# Approximate values from a learned model for known or invented materials (not first-principles results)

a-SiBaAlON (18.9 at.% Si, 10.9 at.% Ba, 10.5 at.% Al, 50.1 at.% O and 9.6 at.% N) by ML-r²SCAN+rVV10 (remark: a learned potential made the glass) -> formation energy -2.85 eV/atom
SrZr₃N₄ (space group R3̄m) by ML-r2SCAN -> shear modulus 141 GPa
a-W–H (92 at.% W and 8 at.% H, 2.910 g/cc) by ML-r²SCAN+rVV10 (remark: a learned potential made the glass) -> formation energy 0.57 eV/atom
Ta₁₀Ga₆C (space group P3̄1m), (0001) facet by ML-RPBE -> adsorption energy of CO by RPBE -2.36 eV
amorphous titanium tantalum germanium oxide (Ta/(Ti+Ta+Ge) = 0.09, Ge/(Ti+Ta+Ge) = 0.06) by ML-r²SCAN+rVV10 (remark: a learned potential made the glass) -> formation energy -3.17 eV/atom
amorphous Si37Sn21S42 by ML-r²SCAN+rVV10 (remark: a learned potential made the glass) -> Young's modulus 36.0 GPa
Zn₃Mo₂O₉ (space group P2₁/m), substitutional Li on the Zn site, under the most favorable growth conditions for the defect by ML-r²SCAN with HSE06 band edges (remark: further charges may be stable) -> formation energy with Fermi level in mid gap 0.45 eV
Cl impurity in Ti at T = 550 K by ML-r2SCAN -> free energy of segregation to grain boundaries -0.39 eV
amorphous silicon magnesium scandium oxide (Mg/(Si+Mg+Sc) = 0.37, Sc/(Si+Mg+Sc) = 0.19) by ML-HSE06 (remark: a learned potential made the glass) -> predicted gap with tail states 5.54 eV
C₁₆H₁₂K₂O₆ (space group P2₁/c), substitutional N on the O site by ML-r²SCAN+rVV10 with HSE06 band edges (remark: further charges may be stable) -> transition level above valence band (0/-1) 2.77 eV
BaMgAsBr (space group P4/nmm), substitutional Si on the As site by ML-HSE06 (remark: further charges may be stable) -> transition level above valence band (0/-1) 1.08 eV
amorphous germanium yttrium oxide (Y/(Ge+Y) = 0.3) by ML-r2SCAN (remark: a learned potential made the glass) -> predicted gap with tail states 3.75 eV
amorphous Al76Mg24 oxide by ML-r2SCAN (remark: a learned potential made the glass) -> predicted gap with tail states 3.88 eV
palladium (Pd) (space group Cmce), Ag as a dilute alloying solute by ML-r²SCAN+rVV10 -> heat of solution from its element 0.11 eV
Hg₂PbO₃(SeO₃) (space group Pbcm) by ML-r2SCAN -> hole mass 2.17 m_e
amorphous hafnium zinc yttrium oxide (Zn/(Hf+Zn+Y) = 0.34, Y/(Hf+Zn+Y) = 0.22) by ML-r2SCAN (remark: a learned potential made the glass) -> static dielectric constant 18.1